ZrN (100) contact to GeS monolayer
functional: ML-r²SCAN+rVV10 with HSE06 band edges
remark: this method failed a lab check
n-type Schottky barrier height: 0.4 eV

amorphous La0.8Sn0.2O1.37N0.15 on SiGe3
functional: ML-r²SCAN with hybrid band edges
remark: a learned potential made the glass; this method failed a lab check
electron injection barrier: 1.7 eV

monoclinic PtBe3Ge3 [C2/m, monoclinic], (001) surface plane
functional: ML-BEEF-vdW, on RPBE's structures
BEEF-vdW hydrogen adsorption energy E_ads: 0.0 eV

TiO2 [P3121], Ta on Ti's site
functional: ML-PBE0
remark: further charges may be stable
charge-state transition level (+1/0) referenced to the VBM: 5.1 eV

tetragonal TiMnCdSrO6 [P4mm, tetragonal]
functional: ML-r²SCAN+U
bulk modulus B: 190 GPa

tetragonal PtRuNiY3 [I4/mmm, tetragonal]
functional: ML-r2SCAN meta-GGA
ΔHf: -0.7 eV per atom

monoclinic Bi2O3 [C2/m, monoclinic], (100) surface plane, from the bulk band edges
functional: ML-HSE06 hybrid DFT
IP: 5.5 eV

hexagonal WScC2 [P63/mmc, hexagonal]
functional: ML-r2SCAN meta-GGA
ΔHf: -0.4 eV per atom

rhombohedral Mo2V2O11 [R-3m, rhombohedral]
functional: ML-r²SCAN+rVV10
me*: 0.7 m0

orthorhombic PaKSe3 [Cmcm, orthorhombic], potassium self-interstitial, at the allowed chemical potentials that minimize its formation energy
functional: ML-r²SCAN with HSE06 band edges
remark: further charges may be stable
formation energy (EF = Eg/2): 0.9 eV

orthorhombic HgSbP [Pna21, orthorhombic]
functional: ML-r²SCANh
high-frequency relative permittivity: 15

hexagonal Sn2CoCu6 [P-62m, hexagonal]
functional: ML-r2SCAN meta-GGA
estimated VBM–CBM gap: 0.0 eV

amorphous Ge48Se27Ga17Sb8
functional: ML-r²SCAN+D3
remark: a learned potential made the glass
formation energy per atom (ΔEf): -0.2 eV per atom

tetragonal YNb2Si2 [P4/mbm, tetragonal], (110) surface plane
functional: ML-DFT (PBEsol)
work function: 3.2 eV

Rh [Fm-3m], dilute Zn solute
functional: ML-r2SCAN meta-GGA
solution energy referenced to the solute's elemental chemical potential: -0.6 eV

monoclinic CdO4N2H4Br2 [C2/m, monoclinic]
functional: ML-r²SCAN+rVV10
me*: 3 m0